Estimates for ideal, clean interfaces

Crystal; Theory; Remark; Work of separation [J/m²]
Co2FeAl(110) [Fm-3m] on top of sodium fluoride (100) [Fm-3m]; surrogate r2SCAN+rVV10; this method failed a lab check: work of separation; 0.39
zinc indium selenide (100) [I-4] on top of aluminum arsenide (110) [F-43m]; surrogate r2SCAN+rVV10; -; 0.6